# Surrogate-model predictions for materials that may not exist

Task: estimate the ML-r2SCAN+rVV10 with HSE06 band edges result for monolayer Bi2Te3 in contact with Pb(110) (remark: this method failed a lab check).
Answer: E_c − E_F at the interface -0.8 eV

Q: What does ML-HSE give for BaSeS (No. 63)?
A: The ε_∞ is 5.0.

Q: What does ML-DD-RSH-CAM give for a F dopant on a S site in AuSiNS (No. 56) (remark: further charges may be stable)?
A: The trap level E_t − E_v (+/0) is 1.6 eV.

Q: What does ML-r²SCAN give for CuPt2Ni (No. 123)?
A: The bulk elastic modulus is 223 GPa.

Task: estimate the ML-r2SCAN+rVV10 with HSE06 band edges result for Fm-3m ScSb(100) on a P6_3mc ZnO(10-10) substrate (remark: this method failed a lab check).
Answer: E_c − E_F at the interface -0.1 eV

Task: estimate the ML-r²SCAN result for the (110) surface of MnHfSr4O8 (No. 58).
Answer: γ_surf 1.1 J/m²

Q: What does ML-r2SCAN with HSE06 band edges give for VGe2 on top of GaP(001) (remark: this method failed a lab check)?
A: The E_c − E_F at the interface is 1.2 eV.

Task: estimate the ML-r2SCAN+rVV10 result for F-43m GaAs(110) covered by I4/mcm W5Si3(110) (remark: this method failed a lab check).
Answer: work per unit area to separate the interface into two free surfaces 2.3 J/m²